Surrogate-model predictions for known or invented materials:

With ML-r2SCAN, we obtain for Sr3Al3ZnSi6Au2 (I-4m2) an average elastic wave velocity vm of 3.15 km s⁻¹.
Calculations on CsPbVBr6 (No. 4) with ML-r²SCAN+U+rVV10 yield an energy separation to the next conduction band of the same spin of 0.92 eV.
Calculations on GdF2 (No. 194) with ML-HSE06+D3 yield an E(lowest non-FM order) − E(FM) of -9 meV per magnetic atom.
Calculations on C10H12As2O5 (No. 4) with ML-r²SCAN+rVV10 shifted to the HSE06 gap yield an optical absorption edge at 1 μm⁻¹ (direct transitions only) of 5.01 eV.
Calculations on CrPt4Au (Pmmm) with ML-r2SCAN yield a Debye temperature of 257 K.
With ML-r2SCAN, we obtain for HgCd2Se3 (No. 44) a predicted Eg (direct) of 0.39 eV.
Calculations on Mg3ZnGa3Pt9Au8 (Immm) with ML-r2SCAN yield a hyperbolic bandwidth of 0.000 eV.
With ML-r2SCAN, we obtain for S2Cu3Si (No. 213) a net spin moment of 0.000 μB/atom.